ML estimates for possibly hypothetical materials:

the Re (0001)/monolayer PdSe₂ junction was studied in ML-r²SCAN+rVV10 with HSE06 band edges (remark: this method failed a lab check), where its Schottky barrier to the conduction band equals 1.14 eV.

Within ML-r²SCAN+rVV10 with HSE06 band edges, the Cu (100)/monolayer Bi₂Se₃ junction (remark: this method failed a lab check) is found to have a Schottky barrier to the conduction band of -0.80 eV.

Within ML-r²SCAN+rVV10 with HSE06 band edges, monolayer SnO on NbC(100) (remark: this method failed a lab check) is found to have a Schottky barrier to the conduction band of 1.34 eV.

Within ML-r²SCAN+rVV10 with HSE06 band edges, the NiSi₂ (110)/monolayer PdS₂ junction (remark: this method failed a lab check) is found to have a Schottky barrier to the conduction band of 0.68 eV.

the RhTe₂/monolayer GaTe junction was studied in ML-r²SCAN+rVV10 with HSE06 band edges (remark: this method failed a lab check), where its Schottky barrier to the conduction band equals 1.07 eV.

the Ir (100)/monolayer GaS junction was studied in ML-r²SCAN+rVV10 with HSE06 band edges (remark: this method failed a lab check), where its Schottky barrier to the conduction band equals 1.04 eV.

the Al (110)/monolayer TiS₃ junction was studied in ML-r²SCAN+rVV10 with HSE06 band edges (remark: this method failed a lab check), where its Schottky barrier to the conduction band equals 0.12 eV.

the TaC (100)/monolayer SnS₂ junction was studied in ML-r²SCAN+rVV10 with HSE06 band edges (remark: this method failed a lab check), where its Schottky barrier to the conduction band equals 0.14 eV.

Within ML-r²SCAN+rVV10 with HSE06 band edges, monolayer SnS on Mo(111) (remark: this method failed a lab check) is found to have a Schottky barrier to the conduction band of 0.75 eV.

the TiSe₂/monolayer MoSi₂N₄ junction was studied in ML-r²SCAN+rVV10 with HSE06 band edges (remark: this method failed a lab check), where its Schottky barrier to the conduction band equals 1.79 eV.

Within ML-r²SCAN+rVV10 with HSE06 band edges, the Co (0001)/monolayer GaTe junction (remark: this method failed a lab check) is found to have a Schottky barrier to the conduction band of 0.57 eV.

Within ML-r²SCAN+rVV10 with HSE06 band edges, the HfSiS/monolayer WSSe (S side down) junction (remark: this method failed a lab check) is found to have a Schottky barrier to the conduction band of 0.79 eV.

Within ML-r²SCAN+rVV10 with HSE06 band edges, the AuAl₂ (111)/monolayer MoSSe (S side down) junction (remark: this method failed a lab check) is found to have a Schottky barrier to the conduction band of 0.38 eV.

the In (101)/monolayer SnS junction was studied in ML-r²SCAN+rVV10 with HSE06 band edges (remark: this method failed a lab check), where its Schottky barrier to the conduction band equals 0.76 eV.

Within ML-r²SCAN+rVV10 with HSE06 band edges, the Ca₂N/monolayer PdS₂ junction (remark: this method failed a lab check) is found to have a Schottky barrier to the conduction band of 0.69 eV.

the TaN (110)/monolayer PdS₂ junction was studied in ML-r²SCAN+rVV10 with HSE06 band edges (remark: this method failed a lab check), where its Schottky barrier to the conduction band equals 1.17 eV.

Within ML-r²SCAN+rVV10 with HSE06 band edges, monolayer ZrSe2 on Zn(0001) (remark: this method failed a lab check) is found to have a Schottky barrier to the conduction band of 0.25 eV.

Within ML-r²SCAN+rVV10 with HSE06 band edges, the Ir (100)/monolayer SnSe junction (remark: this method failed a lab check) is found to have a Schottky barrier to the conduction band of 0.59 eV.

Within ML-r²SCAN+rVV10 with HSE06 band edges, monolayer GaS on Nb(100) (remark: this method failed a lab check) is found to have a Schottky barrier to the conduction band of 1.71 eV.

Within ML-r²SCAN+rVV10 with HSE06 band edges, the ZrC (100)/monolayer GaTe junction (remark: this method failed a lab check) is found to have a Schottky barrier to the conduction band of 0.49 eV.

the Td-MoTe₂/monolayer WSe₂ junction was studied in ML-r²SCAN+rVV10 with HSE06 band edges (remark: this method failed a lab check), where its Schottky barrier to the conduction band equals 1.21 eV.

Within ML-r²SCAN+rVV10 with HSE06 band edges, the In (101)/monolayer GeS junction (remark: this method failed a lab check) is found to have a Schottky barrier to the conduction band of 0.81 eV.

the Ag (100)/monolayer WSSe (S side down) junction was studied in ML-r²SCAN+rVV10 with HSE06 band edges (remark: this method failed a lab check), where its Schottky barrier to the conduction band equals 0.39 eV.

the In (101)/monolayer α-In₂Se₃ (tetrahedral In down) junction was studied in ML-r²SCAN+rVV10 with HSE06 band edges (remark: this method failed a lab check), where its Schottky barrier to the conduction band equals 0.15 eV.

the TiS₂/monolayer WSe₂ junction was studied in ML-r²SCAN+rVV10 with HSE06 band edges (remark: this method failed a lab check), where its Schottky barrier to the conduction band equals 1.91 eV.

Within ML-r²SCAN+rVV10 with HSE06 band edges, the Sn (100)/monolayer h-BN junction (remark: this method failed a lab check) is found to have a Schottky barrier to the conduction band of 2.83 eV.

Within ML-r²SCAN+rVV10 with HSE06 band edges, monolayer GaS on Hf(10-10) (remark: this method failed a lab check) is found to have a Schottky barrier to the conduction band of 1.76 eV.

Within ML-r²SCAN+rVV10 with HSE06 band edges, the Tl (101̄0)/monolayer GaS junction (remark: this method failed a lab check) is found to have a Schottky barrier to the conduction band of 0.36 eV.

Within ML-r²SCAN+rVV10 with HSE06 band edges, monolayer α-In2Se3 (tetrahedral In down) on RuO2(110) (remark: this method failed a lab check) is found to have a Schottky barrier to the conduction band of 0.96 eV.

the TaN (110)/monolayer PbI₂ junction was studied in ML-r²SCAN+rVV10 with HSE06 band edges (remark: this method failed a lab check), where its Schottky barrier to the conduction band equals 1.04 eV.

Within ML-r²SCAN+rVV10 with HSE06 band edges, the Au (111)/monolayer HfSe₂ junction (remark: this method failed a lab check) is found to have a Schottky barrier to the conduction band of 0.25 eV.

the In (101)/monolayer ZrS₂ junction was studied in ML-r²SCAN+rVV10 with HSE06 band edges (remark: this method failed a lab check), where its Schottky barrier to the conduction band equals 0.28 eV.